compound & functional & remark & n-type barrier height [eV] \\
\hline
3C-SiC(110) covered by LuB₂ & ML-r²SCAN with HSE06 band edges & this method failed a lab check & 0.72 \\
HfRh on c-BN(001) & ML-r²SCAN with HSE06 band edges & this method failed a lab check & 3.21 \\
LaZn5 on AlN(10-10) & ML-r²SCAN with HSE06 band edges & this method failed a lab check & 2.54 \\
ZnO(0001̄) covered by IrO₂ & ML-r²SCAN with HSE06 band edges & this method failed a lab check & 1.14 \\
SiGe(001) covered by Pd₃Pb & ML-r²SCAN with HSE06 band edges & this method failed a lab check & 0.75 \\
Ta5B6 on Cd2SeTe(001) & ML-r²SCAN with HSE06 band edges & this method failed a lab check & 0.08 \\
ZnSe(001) covered by TiCu & ML-r²SCAN with HSE06 band edges & this method failed a lab check & 0.94 \\
β-Ga₂O₃(2̄01) covered by Ca₂In & ML-r²SCAN with HSE06 band edges & this method failed a lab check & -0.18 \\
ZnO(0001) covered by LaTe & ML-r²SCAN with HSE06 band edges & this method failed a lab check & -0.61 \\
AlGaN₂(101̄0) covered by VIr₃ & ML-r²SCAN with HSE06 band edges & this method failed a lab check & 2.05 \\
3C-SiC(110) covered by V₂C & ML-r²SCAN with HSE06 band edges & this method failed a lab check & 0.47 \\
c-BN(001) covered by Dy & ML-r²SCAN with HSE06 band edges & this method failed a lab check; 4f levels left out & 3.46 \\
AlSb(110) covered by ScB₂ & ML-r²SCAN with HSE06 band edges & this method failed a lab check & 0.89 \\
GaAs(110) covered by Ti₂N & ML-r²SCAN with HSE06 band edges & this method failed a lab check & 0.53 \\
In₂AsP(001) covered by HfSn & ML-r²SCAN with HSE06 band edges & this method failed a lab check & -0.12 \\
diamond(111) covered by IrO₂ & ML-r²SCAN with HSE06 band edges & this method failed a lab check & 4.19 \\
GaAs(001) covered by Hf₂Si & ML-r²SCAN with HSE06 band edges & this method failed a lab check & 0.54 \\
GaN(0001) covered by LaTe & ML-r²SCAN with HSE06 band edges & this method failed a lab check & 0.13 \\
In₂AsP(001) covered by LaRh₂ & ML-r²SCAN with HSE06 band edges & this method failed a lab check & -0.27 \\
Si(111) covered by Co₂Si, with segregated Er & ML-r²SCAN with HSE06 band edges & this method failed a lab check; 4f levels left out & 0.27 \\
4H-SiC(0001̄) covered by PdSn₄ & ML-r²SCAN with HSE06 band edges & this method failed a lab check & 2.43 \\
Ge(001) covered by PdSb₂ & ML-r²SCAN with HSE06 band edges & this method failed a lab check & 0.69 \\
diamond(111) covered by K & ML-r²SCAN with HSE06 band edges & this method failed a lab check & 3.56 \\
Si(111) covered by Ni₄B₃ & ML-r²SCAN with HSE06 band edges & this method failed a lab check & 0.55 \\